Estimated by a model fitted to DFT

AuSn (10-10)/Ta5B6 (010) by ML-estimated r²SCAN+rVV10 -> interfacial work of separation 2.05 J m-2
Fm-3m Al(111) on Fm-3m PbF2(111) by ML-estimated r²SCAN+rVV10 (remark: this method failed a lab check: work of separation) -> interfacial work of separation 0.8 J m-2
CaAg (010)/TiSi2 (010) (Cmcm) by ML-estimated r²SCAN+rVV10 -> interfacial work of separation 1.81 J m-2
NdBO3 (100)/AlF3 (0001) by ML-estimated r²SCAN+rVV10 -> interfacial work of separation 1.25 J m-2
cubic NbN (100)/Pt3Ge (112) by ML-estimated r²SCAN+rVV10 -> interfacial work of separation 2.45 J m-2
Pnma IrGe(011) on P4/nmm PbClF(001) by ML-estimated r²SCAN+rVV10 (remark: this method failed a lab check: work of separation) -> interfacial work of separation 0.37 J m-2
PbS (100)/MgAl2O4 (100) by ML-estimated r²SCAN+rVV10 -> interfacial work of separation 1.25 J m-2
Sn (110)/La4O4Se3 (100) by ML-estimated r²SCAN+rVV10 (remark: this method failed a lab check: work of separation) -> interfacial work of separation 0.59 J m-2
Pnma ZrGe(110) on Pna21 CdP2(100) by ML-estimated r²SCAN+rVV10 (remark: this method failed a lab check: work of separation) -> interfacial work of separation 1.3 J m-2
Pt(001) on B-ended ZrB2(0001) (aluminium diboride structure) by ML-estimated r²SCAN+rVV10 (remark: this method has passed no lab check, and failed one on pairs that react) -> interfacial work of separation 5.03 J m-2
Fe (110)/CuInS2 (101) by ML-estimated r²SCAN+rVV10 (remark: this method failed a lab check: work of separation) -> interfacial work of separation 2.06 J m-2
Ti5Si3 (10-10)/MnIr (112) by ML-estimated r²SCAN+rVV10 -> interfacial work of separation 4.66 J m-2
YNi2 (100)/PtS (112) by ML-estimated r²SCAN+rVV10 (remark: this method failed a lab check: work of separation) -> interfacial work of separation 4.12 J m-2
Ag2F (10-10)/TiN (100) by ML-estimated r²SCAN+rVV10 -> interfacial work of separation 2.04 J m-2
TaB2 (0001)/MgB9N (0001) by ML-estimated r²SCAN+rVV10 (remark: this method failed a lab check: work of separation) -> interfacial work of separation 4.31 J m-2
PdGe (111)/Mg (10-10) by ML-estimated r²SCAN+rVV10 -> interfacial work of separation 2.25 J m-2
ScSb (100)/hexagonal NbN (10-10) by ML-estimated r²SCAN+rVV10 -> interfacial work of separation 1.28 J m-2
Mo3Te4 (10-11)/TaSb2 (20-1) by ML-estimated r²SCAN+rVV10 -> interfacial work of separation 0.72 J m-2
NbTe2 (10-1)/Ca2Ge (001) by ML-estimated r²SCAN+rVV10 (remark: this method failed a lab check: work of separation) -> interfacial work of separation 0.89 J m-2
Cu (110)/GaSb (110) by ML-estimated r²SCAN+rVV10 (remark: this method failed a lab check: work of separation) -> interfacial work of separation 2.13 J m-2
PbF2 (110) with a Ce (001) overlayer by ML-estimated r²SCAN+rVV10 (remark: this method failed a lab check: a work of adhesion's change between two substrates) -> interfacial work of separation 2.47 J m-2
Fm-3m Cu(100) on Pm-3m VRh3(100) by ML-estimated r²SCAN+rVV10 -> interfacial work of separation 3.93 J m-2
YSF (0001)/MgCl2 (0001) by ML-estimated r²SCAN+rVV10 -> interfacial work of separation 0.19 J m-2
Cu3PSe4 (010)/NaI (110) by ML-estimated r²SCAN+rVV10 -> interfacial work of separation 0.36 J m-2